These calculated values have been blurred a little, so none is exact

Formula  Space group  System  Method  Remark  Result
zinc-blende CdTe  -  substitutional arsenic on the tellurium sublattice paired with the cadmium vacancy  approximate HSE06  As_Te–v_Cd(+2) can rearrange into a lower defect; As_Te–v_Cd can rearrange into a lower defect; the host may rearrange around As_Te(+1)  complex binding energy for total charge +2 1.77 eV
diamond cubic Si  Fd-3m  Pt_Si-O_i pair  approximate HSE06  -  binding energy of the neutral pair 0.55 eV
alpha-Al2O3  R-3c  Ge_Al-Zr_Al complex  approximate HSE06  -  binding energy with the Fermi level at the valence band's top -0.4 eV
wurtzite AlN  -  1NN complex of a single H interstitial with Y substituting for Al  approximate HSE06  -  fixed-charge binding energy (q = -1) 0.25 eV
zinc-blende SiGe  -  P in place of one Si atom next to the Si vacancy, an ordered alloy  approximate HSE06  P_Si–v_Si(-2) can rearrange into a lower defect; P_Si–v_Si can rearrange into a lower defect; P_Si(+1) can rearrange into a lower defect  defect-pair binding energy for P_Si(+1) + v_Si(-3) → P_Si–v_Si(-2) 1.18 eV
4H-SiC  -  nearest-neighbor pair of Mg at a Si site and substitutional B on the Si sublattice  approximate HSE06  B_Si–Mg_Si can rearrange into a lower defect  energy gain upon B_Si(-1) + Mg_Si(+1) → B_Si–Mg_Si(0) 0.83 eV
beta-Ga2O3  C2/m  single Zn atom replacing Ga as a nearest neighbour of the Li-on-Ga substitution  approximate HSE06  -  energy lowering upon pairing, Li_Ga(0) + Zn_Ga(-1) → Li_Ga–Zn_Ga(-1) 0.88 eV
baddeleyite (ZrO2)  -  Sc on Zr's site next to Y on Zr's site  approximate HSE06  the host may rearrange around Sc_Zr–Y_Zr(0)  binding energy of the neutral pair 1.17 eV
zinc-blende GaAs  F-43m  complex of substitutional In on the Ga sublattice and substitutional Sn on the Ga sublattice  approximate HSE06  -  pair binding energy for a Fermi level at mid-gap 0.01 eV
fluorite CaF2  -  vacancy of Ca next to a vacancy of Ca  approximate HSE06  v_Ca–v_Ca(-4) may not be converged  equilibrium binding energy at the conduction band's bottom -2.22 eV
crystalline InGaZnO4, with Ga and Zn ordered in rows  -  F interstitial as a nearest neighbour of one Mg atom in place of a host Zn atom  approximate HSE06  Mg_Zn–F_i can rearrange into a lower defect; F_i can rearrange into a lower defect  defect-pair binding energy for Mg_Zn(0) + F_i(0) → Mg_Zn–F_i(0) 0.69 eV
monoclinic HfO2  -  complex of one H atom in an interstitial position and a single N atom replacing O at nearest-neighbour separation  approximate HSE06  the host may rearrange around N_O–H_i(+6); N_O–H_i(+6) may not be converged; the host may rearrange around N_O(+6); N_O(+6) may not be converged  binding energy (positive if they attract) (Fermi level at the host's own trapped hole's level) -1.24 eV